According to ML-r2SCAN, Co3Sn2Sb2 (space group C2/m) has a B/G of 1.8.
According to ML-r2SCAN+rVV10, HgLaCuTe3 (space group Pnma) has a B/G of 2.3.
According to ML-r2SCAN, Ga₄Hf₃Zn (space group R3̄m) has a B/G of 1.9.
At the ML-r2SCAN level, Ag₄Zn₄Mg₂Y₅Tb (space group P4/mmm) shows a B/G of 2.3.
According to ML-r2SCAN, AgPd₂H₂ (space group I4/mmm) has a B/G of 3.7.
According to ML-r2SCAN, Al₂LiZr₃Hf₃ (space group P6̄2m) has a B/G of 1.7.
According to ML-r2SCAN, Ti3CrCoC5 (space group Immm) has a B/G of 1.4.
According to ML-r2SCAN+rVV10, bismuth telluride chloride (space group P6₃mc) has a B/G of 1.9.